{"formula": "K9B2RuO9", "sg": "#13", "xc": "ML-r2SCAN+rVV10", "valence-band hole effective mass [m0]": 40}
{"formula": "KAgPuCl6", "sg": "#163", "xc": "ML-r2SCAN+U+rVV10", "electron effective mass [m0]": 33}
{"formula": "Zr2F3Cl", "sg": "#31", "xc": "ML-r2SCAN+rVV10", "valence-band hole effective mass [m0]": 1.05}
{"formula": "AuIn2 (111)–ML WS2 interface", "xc": "ML-r2SCAN+rVV10 with HSE06 band edges", "remark": "this method failed a lab check", "E_c − E_F at the interface [eV]": 0.56}
{"formula": "junction between In0.3125Ga0.6875As and Hg0.5Mg0.5S0.25Te0.75, (110) orientation, at the in-plane lattice constant of CdTe", "xc": "ML-HSE06 + SOC", "remark": "this method failed a lab check", "valence band discontinuity ΔE_v (positive if higher in In0.3125Ga0.6875As) [eV]": 0.62}
{"formula": "CeHfZrO6", "sg": "#4", "case": "at 300 K", "xc": "ML-r2SCAN", "isotopically pure κ_ph [W/(m K)]": 3.9}
{"formula": "CdIn4P4Se", "sg": "#160", "case": "Al_Cd, in the growth that favours it most", "xc": "ML-r2SCAN+rVV10 with HSE06 band edges", "remark": "further charges may be stable", "ΔH_f (E_F = E_VBM + E_g/2) [eV]": -0.07}
{"formula": "C12H9Cl2IN2Bi", "sg": "#2", "xc": "ML-HSE06", "estimated band gap [eV]": 2.84}
{"formula": "gadolinium orthosilicate (Gd2SiO5)", "sg": "#62", "xc": "ML-r2SCAN and HSE06", "optical dielectric constant": 3.53}
{"formula": "β-Al0.5Ga1.5O3/β-Al1.25In0.5Ga0.25O3 on β-Al0.75In0.25GaO3(010)", "xc": "an ML model of a dielectric-dependent hybrid + SOC", "remark": "this method failed a lab check", "conduction band discontinuity ΔE_c (positive if higher in β-Al1.25In0.5Ga0.25O3) [eV]": -0.09}
{"formula": "Co14Ga15N", "sg": "Cmm2", "xc": "ML-r2SCAN", "room-temperature resistivity [micro-ohm cm]": 31.4}
{"formula": "a-Hf0.9B0.1O1.95 on GaP", "xc": "ML-r2SCAN with hybrid band edges", "remark": "a learned potential made the glass; this method failed a lab check", "electron barrier height [eV]": 1.63}
{"formula": "YScO3 (100) with a Cs2SnCl6 (110) overlayer, fit 3", "xc": "ML-r2SCAN+rVV10", "remark": "this method failed a lab check", "interface separation energy [J m-2]": 0.46}
{"formula": "LiSmW2O8", "sg": "I-4", "case": "(210) surface, from the bulk band edges", "xc": "ML-HSE06", "remark": "4f levels left out", "valence band maximum below the vacuum level [eV]": 8.83}
{"formula": "NiRh2S4", "sg": "#227", "case": "migration of the sulfur vacancy, path: the easiest", "xc": "ML-r2SCAN on a learned potential's paths", "migration barrier [eV]": 1.07}
{"formula": "Cs4NiPtAs4", "sg": "#38", "xc": "ML-r2SCAN+rVV10", "average lattice thermal conductivity κ_L at 300 K without isotope scattering (Boltzmann transport equation, r2SCAN) [W/(m K)]": 0.52}